Formula & Symmetry & Method & Remark & Result \\
\hline
Cs₂Ca₂US₆ & C2/m & ML-r²SCAN+rVV10 shifted to the HSE06 gap & - & refractive index at long wavelengths 2.13 \\
SrMnMgF₆ & P4₂nm & ML-r²SCAN+U & - & electron mass (in the ab plane) 0.58 m_e \\
Er₃Mn₂Rh₇ & R3̄m & ML-r2SCAN & 4f moments left out & largest atomic moment 3.75 μB \\
HfTePt₄Zn₂ & P4/mmm & ML-PBEsol & - & states at Fermi level 0.353 per eV per atom \\
MoP(101̄1) deposited on Si(100) & - & ML-r²SCAN+rVV10 & - & shortest distance across 2.33 Å \\
calcium iodide & Pnma & ML-HSE06 & - & net magnetic moment 0.000 μB per atom \\
CuPt₄B & C2/c & ML-r2SCAN & - & formation energy with spin-orbit coupling -0.16 eV/atom \\
NaPbBi₂ & Cmm2 & ML-r2SCAN & - & sunlight absorbed by an opaque piece 30.1 % \\